# Estimates from a network trained on simulations for real and hypothetical materials (not first-principles results)

When tetragonal Hf$_3$NbPd$_{12}$ [P4/mmm] is calculated with ML-r2SCAN meta-GGA, the states at Fermi level is 0.30 per eV per atom.

We ran ML-r2SCAN+rVV10 on monoclinic Sr$_2$In$_2$Bi$_2$Zn [C2/m] and found that its states at Fermi level is 0.21 per eV per atom.

When Cu14ZnSn [P4/mmm] is calculated with ML-r2SCAN meta-GGA, the states at Fermi level is 0.28 per eV per atom.

When hexagonal Zr$_9$Mo$_4$Rh [P6$_3$/mmc] is calculated with ML-r2SCAN meta-GGA, the states at Fermi level is 0.9 per eV per atom.

We ran ML-r2SCAN meta-GGA on tetragonal TiFeTeIrO$_4$ [P4mm] and found that its states at Fermi level is 0.19 per eV per atom.

When tetragonal CsPt$_2$Hf [P4/mmm] is calculated with ML-r2SCAN+rVV10, the states at Fermi level is 0.48 per eV per atom.

When tetragonal Ag$_2$ZnSbI [P4/nmm] is calculated with ML-r2SCAN meta-GGA, the states at Fermi level is 0.08 per eV per atom.

We ran ML-r2SCAN meta-GGA on hexagonal Hf$_{15}$SiAuN$_3$ [P6/mmm] and found that its states at Fermi level is 0.6 per eV per atom.